Surrogate-model predictions

Crystal & Symmetry & Case & Functional & Result \\
\hline
2H-molybdenum disulphide & - & Si-I pair (Si_S–I_S) & ML-predicted HSE06 & binding energy (energy released on pairing) for Fermi level at the valence band maximum 0.11 eV \\
monoclinic IGZO & P2/m & Mg-Al pair (Mg_In–Al_Zn), ordered alloy structure & ML-HSE06 & binding energy (energy released on pairing) for Fermi level at the conduction band minimum 0.34 eV \\
4H-silicon carbide & P63mc & Sb-Bi pair (Sb_Si–Bi_Si) & estimated HSE06 & binding energy (energy released on pairing) for Fermi level at the conduction band minimum 0.3 eV \\
bixbyite yttria & - & Na-N pair (Na_Y–N_O) & surrogate HSE06 & binding energy (energy released on pairing) for N_O[4+] + Na_Y[2-] ⇌ (N_O–Na_Y)[2+] 3.37 eV \\